{"formula": "ZnAlF₅", "sg": "Immm", "case": "temperature: 300 K", "xc": "ML-r²SCAN", "κ_lat without phonon-isotope scattering [W/m-K]": 5.2}
{"formula": "BaCaLaSbO6", "sg": "Pc", "case": "at 300 K", "xc": "ML-r²SCAN", "κ_lat without phonon-isotope scattering [W/m-K]": 2.40}
{"formula": "CaGa₂O₄", "sg": "Fd3̄m", "xc": "ML-r²SCAN", "κL (avg., isotopically pure, 300 K, r2SCAN-BTE) [W/m-K]": 5.8}
{"formula": "Ba₅P₄", "sg": "I4mm", "case": "temperature: 300 K", "xc": "ML-r2SCAN+rVV10", "κ_lat without phonon-isotope scattering [W/m-K]": 1.06}
{"formula": "Rb₁₆Te₈Se₂₁O₃", "sg": "P1̄", "xc": "ML-r2SCAN+rVV10", "κL (avg., isotopically pure, 300 K, r2SCAN-BTE) [W/m-K]": 0.297}
{"formula": "OsPS", "sg": "P2₁/c", "case": "temperature: 300 K", "xc": "ML-r²SCAN", "κ_lat without phonon-isotope scattering [W/m-K]": 47}
{"formula": "Sr₂Ga₂S₅", "sg": "Pbca", "case": "temperature: 300 K", "xc": "ML-r2SCAN+rVV10", "κ_lat without phonon-isotope scattering [W/m-K]": 1.54}
{"formula": "Ba₂As₃I", "sg": "C2/c", "case": "temperature: 300 K", "xc": "ML-r²SCAN", "κ_lat without phonon-isotope scattering [W/m-K]": 0.78}
{"formula": "Sr₃Zr₂Se₇", "sg": "R3c", "xc": "ML-r²SCAN", "κL (avg., isotopically pure, 300 K, r2SCAN-BTE) [W/m-K]": 0.76}
{"formula": "HgBe2S3", "sg": "Cc", "xc": "ML-r²SCAN", "κL (avg., isotopically pure, 300 K, r2SCAN-BTE) [W/m-K]": 3.8}
{"formula": "Na₄Cr₃UO₁₄", "sg": "P1̄", "xc": "ML-r²SCAN", "κL (avg., isotopically pure, 300 K, r2SCAN-BTE) [W/m-K]": 0.80}
{"formula": "Sr₄Cd₂InAs₂P₃", "sg": "P1̄", "case": "temperature: 300 K", "xc": "ML-r2SCAN+rVV10", "κ_lat without phonon-isotope scattering [W/m-K]": 1.94}